Values estimated by a neural network for materials that may not exist.

We ran ML-r²SCAN on a-SiO₂/(Eu,Li)Ox/a-HfO₂ (Eu:Li = 75:25 in the interlayer) (remark: a learned potential made the glass; this method failed a lab check; the HfO2 is largely crystalline) and found that its Vth change is -0.580 V. When a-SiO₂/(Nb,W)Ox/a-HfO₂ (Nb:W = 75:25 in the interlayer) is calculated with ML-r²SCAN (remark: a learned potential made the glass; this method failed a lab check; the HfO2 is largely crystalline), the Vth change is -0.226 V. When a-SiO₂/(Ti,Tb)Ox/a-HfO₂ (Ti:Tb = 75:25 in the interlayer) is calculated with ML-r²SCAN (remark: a learned potential made the glass; this method failed a lab check; the HfO2 is largely crystalline), the Vth change is -0.130 V. When a-SiO₂/(B,Ba)Ox/a-HfO₂ (B:Ba = 75:25 in the interlayer) is calculated with ML-r²SCAN (remark: a learned potential made the glass; this method failed a lab check; the HfO2 is largely crystalline), the Vth change is -0.684 V. We ran ML-r²SCAN on a-SiO₂/(Sn,Ba)Ox/a-HfO₂ (Sn:Ba = 75:25 in the interlayer) (remark: a learned potential made the glass; this method failed a lab check; the HfO2 is largely crystalline) and found that its Vth change is -0.442 V. We ran ML-r²SCAN on a-SiO₂/(Dy,Ce)Ox/a-HfO₂ (Dy:Ce = 75:25 in the interlayer) (remark: a learned potential made the glass; this method failed a lab check; the HfO2 is largely crystalline) and found that its Vth change is -0.437 V. When a-SiO₂/(Be,Ta)Ox/a-HfO₂ (Be:Ta = 75:25 in the interlayer) is calculated with ML-r²SCAN (remark: a learned potential made the glass; this method failed a lab check; the HfO2 is largely crystalline), the Vth change is 0.103 V. When amorphous SiO2/HfO2 with an oxide layer of 50% Gd and 50% Zr is calculated with ML-r²SCAN (remark: a learned potential made the glass; this method failed a lab check; the HfO2 is largely crystalline), the Vth change is -0.257 V. We ran ML-r²SCAN on a-SiO₂/(Nb,Sc)Ox/a-HfO₂ (Nb:Sc = 75:25 in the interlayer) (remark: a learned potential made the glass; this method failed a lab check; the HfO2 is largely crystalline) and found that its Vth change is -0.144 V. When a stack with Nb oxide between amorphous SiO₂ and amorphous HfO₂ at a coverage of 10.9×10¹⁴ cations/cm² is calculated with ML-r²SCAN (remark: a learned potential made the glass; this method failed a lab check; the HfO2 is largely crystalline), the Vth change is -0.238 V. We ran ML-r²SCAN on a-SiO₂/(Tc,Mo)Ox/a-HfO₂ (Tc:Mo = 75:25 in the interlayer) (remark: a learned potential made the glass; this method failed a lab check; the HfO2 is largely crystalline) and found that its Vth change is -0.210 V. When a-SiO₂/(Pr,Ca)Ox/a-HfO₂ (Pr:Ca = 75:25 in the interlayer) is calculated with ML-r²SCAN (remark: a learned potential made the glass; this method failed a lab check; the HfO2 is largely crystalline), the Vth change is -0.716 V.